Rough figures, taken from calculations and perturbed at random

crystal & space group & system & functional & +2/+1 charge-state transition energy above the VBM [eV] \\
\hline
diamond-cubic Ge & Fd-3m & Sn substituting for Ge adjacent to S occupying one Ge site & approximate HSE06 & 0.29 \\